Estimates for ideal, clean interfaces

crystal  functional  remark  result
CuPd(110) deposited on ε-TaN-structured tantalum nitride (10−11)  ML-r2SCAN+rVV10  this method has passed no lab check, and failed one on pairs that react  work of interfacial separation per unit area 3.2 J m⁻²
cerium(111) deposited on rutile-structured titanium dioxide (110)  ML-r2SCAN+rVV10  this method failed a lab check: a work of adhesion's change between two substrates  work of interfacial separation per unit area 2.8 J m⁻²
I4/mcm titanium diantimonide (110) with an I4/mmm TiGa3(101) overlayer  ML-r2SCAN+rVV10  -  interface separation energy 2.2 J m⁻²
Fm-3m holmium monotelluride (100) with a P6_3/mmc ruthenium(0001) overlayer  ML-r2SCAN+rVV10  -  interface separation energy 2.5 J m⁻²
Pn-3m cuprous oxide (110) with a Fm-3m scandium dodecaboride (110) overlayer  ML-r2SCAN+rVV10  this method failed a lab check: work of separation  interface separation energy 2.6 J m⁻²
Pm-3m TiIr3(111) on I4/mcm Hf2Si(001)  ML-r2SCAN+rVV10  -  interface separation energy 5.2 J m⁻²
Fm-3m lanthanum dihydride (111) with a Pm-3m HoHg(110) overlayer  ML-r2SCAN+rVV10  -  interface separation energy 1.5 J m⁻²
Fm-3m Rh(110) on Fm-3m KCl(110)  ML-r2SCAN+rVV10  this method failed a lab check: work of separation  interface separation energy 0.7 J m⁻²
R-3m PtCoO2(01-12) with a Fm-3m silver(110) overlayer  ML-r2SCAN+rVV10  -  interface separation energy 1.6 J m⁻²
Pbcn aluminum tantalate (010) with an I4/mmm indium(110) overlayer  ML-r2SCAN+rVV10  this method failed a lab check: work of separation  interface separation energy 0.5 J m⁻²
Pm-3n Mo3Ga(100) with an Im-3m chromium(111) overlayer  ML-r2SCAN+rVV10  -  interface separation energy 4.7 J m⁻²
Fm-3m LuN(100) on Pm-3m K3OI(100)  ML-r2SCAN+rVV10  -  interface separation energy 0.9 J m⁻²
Pm-3m NdCd(100) with a Fm-3m ytterbium(100) overlayer  ML-r2SCAN+rVV10  -  interface separation energy 2 J m⁻²
Pm-3n V3Ge(100) with a P6_3/mmc AlTi4N3(0001) overlayer  ML-r2SCAN+rVV10  -  interface separation energy 4.5 J m⁻²
P63/mmc Ti(0001) on Fd-3m YIr2(110)  ML-r2SCAN+rVV10  -  interface separation energy 5.3 J m⁻²
I4/mcm cobalt distannide (110) with a Pnma dicobalt silicide (001) overlayer  ML-r2SCAN+rVV10  -  interface separation energy 2.6 J m⁻²
R-3 calcium hexafluoroplatinate (11-20) with a R-3m Ca2PI(0001) overlayer  ML-r2SCAN+rVV10  -  interface separation energy 1.2 J m⁻²
Fm-3m calcium selenide (100) with a Cmcm zirconium monosilicide (111) overlayer  ML-r2SCAN+rVV10  this method failed a lab check: work of separation  interface separation energy 0.9 J m⁻²
P6_3/m silicon nitride (0001) with a R-3m RbLaO2(0001) overlayer  ML-r2SCAN+rVV10  -  interface separation energy 0.9 J m⁻²
P4/mmm NbRu(101) with a Pm-3m VRh3(111) overlayer  ML-r2SCAN+rVV10  -  interface separation energy 5.1 J m⁻²
C2/m Nb2Se(100) with a Pm-3m nickel monoaluminide (110) overlayer  ML-r2SCAN+rVV10  -  interface separation energy 2.1 J m⁻²
Fd-3m silicon(100) with an I-4 Zr3Te(110) overlayer  ML-r2SCAN+rVV10  this method failed a lab check: work of separation  interface separation energy 4.1 J m⁻²
P-6m2 LiPd(0001) with a Fm-3m nickel disilicide (111) overlayer  ML-r2SCAN+rVV10  -  interface separation energy 3.2 J m⁻²
C2/m tantalum diantimonide (001) with a P6/mmm LaCu2(0001) overlayer  ML-r2SCAN+rVV10  -  interface separation energy 2.7 J m⁻²
Pnnm calcium bromide (110) with a Pmn2_1 Te2SO7(010) overlayer  ML-r2SCAN+rVV10  -  interface separation energy 0.3 J m⁻²
P4/mmm PdHg(101) with a Cmc2_1 tungsten diphosphide (010) overlayer  ML-r2SCAN+rVV10  -  interface separation energy 1.9 J m⁻²
Cmcm LaRh(010) with an I4_1md niobium phosphide (103) overlayer  ML-r2SCAN+rVV10  -  interface separation energy 2.1 J m⁻²
Pb(111) on MoO2(100) (tugarinovite structure)  ML-r2SCAN+rVV10  this method has passed no lab check, and failed one on pairs that react  work of interfacial separation per unit area 0.6 J m⁻²
I4/mmm indium(110) with a P4/nmm zirconium silicon sulfide (001) overlayer  ML-r2SCAN+rVV10  -  interface separation energy 0.5 J m⁻²
P6_3mc aluminum nitride (0001)A with a P6_3/mmc magnesium(10-10) overlayer  ML-r2SCAN+rVV10  this method failed a lab check: work of separation  interface separation energy 2.9 J m⁻²
I-4 Ni3P(110) on P63/mmc Tb(10-10)  ML-r2SCAN+rVV10  -  interface separation energy 3.4 J m⁻²
P4/mmm BaNb7O9(001) with a Pm-3m TbHg(100) overlayer  ML-r2SCAN+rVV10  -  interface separation energy 2.2 J m⁻²